At the ML-r2SCAN level, a (201)-oriented surface of PdRu in P4/mmm, #123 shows a work function Φ of 4.82 eV.